Estimated by a model fitted to DFT

{"compound": "TaO2(100) [P42/mnm]/Li2O(111) [Fm-3m]", "method": "surrogate r²SCAN+rVV10", "remark": "this method failed a lab check: work of separation", "work of separation [J/m2]": 0.48}
{"compound": "ScVO4(101) [I41/amd]/ZnAs(001) [Pbca]", "method": "surrogate r²SCAN+rVV10", "work of separation [J/m2]": 0.63}
{"compound": "ThRh3(100) [Pm-3m]/YZn(100) [Pm-3m]", "method": "surrogate r²SCAN+rVV10", "work of separation [J/m2]": 4.6}
{"compound": "Mo(111) [Im-3m]/Si(110) [Fd-3m]", "method": "surrogate r²SCAN+rVV10", "remark": "this method failed a lab check: work of separation", "work of separation [J/m2]": 3.89}